- SrCa3As2O (space group No. 8): ML-r²SCAN minimum lattice thermal conductivity 0.756 W/(m K)